ML estimates for known or invented materials:

compound, space group, system, functional, remark, result
Au₄Al₉Sr, I4/mcm, -, ML-r2SCAN, -, electrical resistivity at 300 K 22 μΩ cm
TmPdP, Pnma, (210) surface, ML-RPBE, -, RPBE Ead(N₂) 0.5 eV
amorphous SiO₂/Mg₃Re interface, -, -, ML-r2SCAN, a learned potential made the glass; this method failed a lab check, effective metal work function 3.3 eV
AuTa, P4/nmm, (101)-oriented surface, ML-r2SCAN, -, specific surface energy 2.1 J/m^2
AuVPd, Amm2, -, ML-r2SCAN, -, bare plasma frequency ωpl 2.7 eV
Au₂NiTi, Pmmn, -, ML-PBEsol, -, G-modulus 55 GPa
Lu17Sc20N40, I4mm, -, ML-PBEsol, -, G-modulus 114 GPa
"Al₀.₅₆₂₅Ga₀.₄₃₇₅As/Al₀.₃₁₂₅Ga₀.₆₈₇₅As₀.₈₇₅P₀.₁₂₅ heterojunction, pseudomorphic on AlP(001)", -, -, ML-HSE06 + SOC, this method failed a lab check, conduction band lineup (Al₀.₃₁₂₅Ga₀.₆₈₇₅As₀.₈₇₅P₀.₁₂₅ measured from Al₀.₅₆₂₅Ga₀.₄₃₇₅As) 0.1 eV